Estimates, from a fitted model

# ML-estimated bandgap [eV]
MoH$_{8}$Se$_{4}$N$_{2}$ | 1.65
Zn$_{1.7}$Mn$_{0.3}$MgBr | 2.02
Cu10B3Cl3O13 | 2.38
MgH$_{6}$C$_{2}$SO$_{6}$ | 4.49
CaFeSeF | 1.83
Ta$_{2}$O$_{3}$ | 0.48
CeSbO$_{3}$ | 2.19
BaHgSe$_{1.96}$S$_{0.04}$ | 1.56